Estimates, from a fitted model

For each compound: ML-estimated band gap energy [eV]; ML-estimated thermal conductivity [W m⁻¹ K⁻¹]; ML-estimated enthalpy of formation [eV per atom]
CaAl2Te4 (I4/mcm) | 2.0 1.13 -0.95
RbInTe2O6 | 3.9 1.28 -1.51
Cs6Eu3Sb2Br18 | 2.0 0.401 -1.80
SrGeGaN3 | 3.1 6.2 -0.74
SrLa6RuI12 | 0.74 0.52 -1.58
YCu0.97Ag0.03OSe (P4/nmm) | 2.6 2.03 -2.20
KTbCdSe3 | 2.4 1.16 -1.53
V2NiAs1.6P0.4O10 | 2.0 3.54 -1.94
AlBiSe0.85Te0.15Cl4 | 2.2 0.56 -1.27
Ho3Se2NO11 | 4.2 1.74 -2.26
Ge0.96Mn1.04Sb2Te5 | 0.49 0.70 -0.24
BaNa2SiTe3Se | 2.1 0.75 -1.12
Cd8Te7S | 1.4 1.92 -0.53
EuGa2SnSe6 | 1.8 0.83 -0.99
Hg0.2Ga0.8Sb0.8Te0.2 | 0.47 2.78 -0.21
Cd3In6Ag6As2S20 | 2.0 0.67 -0.50